# Estimates from a network trained on simulations for materials that may not exist (not calculations)

1. Sr2CeTiAl2N6 (I-4m2): ML-r2SCAN static dielectric constant ε_0 22.0
2. AlHfBO5 (P4/nmm): ML-r2SCAN static dielectric constant ε_0 11.4
3. Ca4Y4SnSe4S8 (Pnma): ML-r2SCAN and r2SCAN+rVV10 static dielectric constant ε_0 15.6
4. Gd6YAlV3WO20 (P2_1): ML-r2SCAN+U and HSE06 static dielectric constant ε_0 22.5